Estimates, from a fitted model

# ML-estimated enthalpy of formation [eV atom⁻¹]; ML-estimated shear modulus [GPa]
monoclinic La2C2N2 (C2/m, monoclinic): -1.09, 29.9
NaY: 0.06, 9.0
LaNi: -0.27, 13.8
CsAuI4: -0.66, 5.5
BiO: -1.03, 29.5
Cs2RbErCl6: -2.50, 9.0
LaMn2: -0.03, 24.3
SnIrTe2: -0.39, 33.2
Ti7Cu10: -0.09, 56
orthorhombic Hf(MoS4)2 (Pmn2_1, orthorhombic): -0.78, 14.7
Yb2S5O13: -1.98, 14.9
FeAg2GeO4: -1.19, 21.1
BaAlSnO4F: -3.00, 52
DyLu7S12: -2.28, 34.8
RbPF6: -3.00, 7.1
Yb(CuTe)3: -0.61, 19.7
Na11S3: -0.75, 7.4
CsGaBr4: -1.50, 5.2
WCl2O2: -1.63, 16.7
SrSiH2SO7: -2.26, 38.9
Mg3Ag3In3SeS8: -0.90, 17.4
SiSn4: 0.02, 26.0
Ga0.5Pb0.5Te: -0.39, 16.2
BiS0.1Se0.9I: -0.36, 11.4